Surrogate-model predictions

4H-silicon carbide, nitrogen interstitial defect complexed with boron at the carbon position (N$_{\mathrm{i}}$–B$_{\mathrm{C}}$); ML-predicted HSE06 (remark: shallow levels aren't counted); (−/0) acceptor level above the valence band 2.34 eV
m-zirconia, beryllium at the zirconium position complexed with beryllium at the zirconium position (BeZr–BeZr); ML-estimated HSE06 (remark: shallow levels aren't counted); (2−/−) double acceptor level above the valence band 1.77 eV
alpha-alumina, strontium at the aluminum position complexed with iron at the aluminum position (SrAl–FeAl); ML-predicted HSE06 (remark: shallow levels aren't counted); (3−/2−) triple acceptor level above the valence band 7.86 eV
monoclinic HfO2 [P21/c], Fe on Hf's site next to interstitial Fe; estimated HSE06 (remark: shallow levels aren't counted); (2−/−) double acceptor level above the valence band 4.35 eV
ordered Hf$_{0.5}$Zr$_{0.5}$O$_{2}$ [Pc, #7], magnesium at the hafnium position complexed with beryllium at the hafnium position (MgHf–BeHf), ordered alloy; ML-predicted HSE06 (remark: shallow levels aren't counted); (0/+) donor level above the valence band 0.69 eV
beta-gallium oxide, silicon at the gallium position complexed with arsenic at the oxygen position (SiGa–AsO); ML-predicted HSE06 (remark: shallow levels aren't counted); (6+/7+) transition level above the valence band 0.03 eV